At the ML-HSE06 level, cubic BaSr<sub>26</sub>O<sub>27</sub> (311) [Fm-3m] (from the bulk band edges) shows an ionization potential (IP) of 4.33 eV. According to ML-r²SCAN+rVV10, VRh11Bi36 [P-3] has an E<sub>form</sub> of -0.14 eV atom⁻¹. At the ML-PBEsol level, hexagonal Y<sub>2</sub>CBi [P6<sub>3</sub>/mmc] shows an intrinsic resistivity at 300 K of 25.0 micro-ohm cm. At the ML-r²SCAN+rVV10 with HSE06 band edges level, tetragonal SnO<sub>2</sub>(100) on top of cubic KBr(100) shows a barrier height for holes going from the film to the substrate of -0.95 eV. At the ML-DD-r²SCANH with spin-orbit coupling level, RbNaRa7Al12O24Te [R3m] shows a predicted energy gap of 2.69 eV. According to ML-r²SCAN+rVV10, the (001) facet of tetragonal CdGa<sub>2</sub>O<sub>4</sub> (cadmium gallate) [P-42m] has an ionization potential (IP) of 5.94 eV. At the ML-r2SCAN level, cubic Mn<sub>7</sub>V<sub>24</sub>Ge [Fm-3m] shows a G of 71 GPa. According to ML-r²SCAN+U, with HSE06's ε∞, monoclinic SrZn<sub>2</sub>Sn<sub>3</sub>F<sub>18</sub> [C2/m] has a total (electronic + ionic) dielectric constant of 6.8.